# Values estimated by a neural network for real and hypothetical materials

According to ML-DFT (r2SCAN), Pd in contact with ZnO(0001) has an interfacial energy γ of 1.33 J m⁻².